# Neural-network predictions for known or invented materials (not calculations)

single-layer BiOI supported on NiSi$_2$(111)
functional: ML-r2SCAN+rVV10 with HSE06 band edges
remark: this method failed a lab check
n-type Schottky barrier: -0.25 eV

single-layer MoSi$_2$N$_4$ supported on Al(111)
functional: ML-r2SCAN+rVV10 with HSE06 band edges
remark: this method failed a lab check
n-type Schottky barrier: 0.24 eV